A fitted model's guesses for possibly hypothetical materials (not simulated directly):

Li3SbSe3 (P213)
functional: ML-r²SCAN+rVV10
mean electron mass: 1.7 electron masses

Ba3CeNp2O9 (P-3m1)
functional: ML-r2SCAN meta-GGA
mean electron mass: 14 electron masses

Ra2Sr4N3I3 (P-3m1)
functional: ML-r²SCAN+rVV10
mean electron mass: 0.5 electron masses

LiCdRhF6 (Cmcm)
functional: ML-r2SCAN meta-GGA
mean electron mass: 2.6 electron masses

Ga5As3S3 (Cm)
functional: ML-r²SCAN+rVV10
mean electron mass: 0.16 electron masses

TiSnO3 (Pnma)
functional: ML-r²SCAN+rVV10
mean electron mass: 1.4 electron masses

RbGdCdSe3 (Cmcm)
functional: ML-r²SCAN+rVV10
mean electron mass: 2.0 electron masses

Cs3Y2AcSe6 (C2/m)
functional: ML-r²SCAN+rVV10
mean electron mass: 0.5 electron masses